Machine-learning estimates for possibly hypothetical materials.

[ML-r2SCAN with HSE06's shift] Hf29.1La2.4Al2.7O65.8 glass (remark: a learned potential made the glass; this method failed a lab check): estimated Tauc gap = 5.53 eV
[ML-r2SCAN with HSE06's shift] W21.3Mg13.6O39.7N25.4 glass (remark: a learned potential made the glass; this method failed a lab check): estimated Tauc gap = 3.33 eV
[ML-r2SCAN with HSE06's shift] amorphous Sb51Ga30Sc19 oxide (remark: a learned potential made the glass; this method failed a lab check): estimated Tauc gap = 3.29 eV
[ML-r2SCAN with HSE06's shift] Bi25.8Y8.6Zr4.7O60.9 glass (remark: a learned potential made the glass; this method failed a lab check): estimated Tauc gap = 3.22 eV
[ML-r2SCAN with HSE06's shift] bismuth-magnesium-antimony-selenium glass (53 at.% Bi, 26 at.% Mg, 17 at.% Sb and 4 at.% Se) (remark: a learned potential made the glass; this method failed a lab check): estimated Tauc gap = 0.87 eV
[ML-r2SCAN with HSE06's shift] Ta13.2Hf12.6Y6.4O67.8 glass (remark: a learned potential made the glass; this method failed a lab check): estimated Tauc gap = 4.93 eV
[ML-r2SCAN with HSE06's shift] amorphous Si85Hf15 oxide (remark: a learned potential made the glass; this method failed a lab check): estimated Tauc gap = 6.54 eV
[ML-r2SCAN with HSE06's shift] Si32.56P0.66O66.78 glass (remark: a learned potential made the glass; this method failed a lab check): estimated Tauc gap = 8.07 eV
[ML-r2SCAN with HSE06's shift] glassy iron-silver-germanium (79 at.% Fe, 5 at.% Ag and 16 at.% Ge) (remark: a learned potential made the glass; this method failed a lab check): estimated Tauc gap = 2.82 eV
[ML-r2SCAN with HSE06's shift] Si16.4Ti12.6B5.1O65.8 glass (remark: a learned potential made the glass; this method failed a lab check): estimated Tauc gap = 4.65 eV
[ML-r2SCAN with HSE06's shift] amorphous Si65Bi32Y3 oxynitride with 77% N (remark: a learned potential made the glass; this method failed a lab check): estimated Tauc gap = 3.11 eV
[ML-r2SCAN with HSE06's shift] amorphous B oxynitride with 50% N (remark: a learned potential made the glass; this method failed a lab check): estimated Tauc gap = 5.09 eV
[ML-r2SCAN with HSE06's shift] germanium-antimony-selenium glass (21 at.% Ge, 13 at.% Sb and 66 at.% Se) (remark: a learned potential made the glass; this method failed a lab check): estimated Tauc gap = 1.68 eV
[ML-r2SCAN with HSE06's shift] Ti20.8Y15.1O64.2 glass (remark: a learned potential made the glass; this method failed a lab check): estimated Tauc gap = 4.31 eV
[ML-r2SCAN with HSE06's shift] gallium-indium-sulfur glass (10 at.% Ga, 8 at.% In and 82 at.% S) (remark: a learned potential made the glass; this method failed a lab check): estimated Tauc gap = 1.97 eV
[ML-r2SCAN with HSE06's shift] Hf23.6Ca6.7Mg3.7Al3.4O62.6 glass (remark: a learned potential made the glass; this method failed a lab check): estimated Tauc gap = 5.60 eV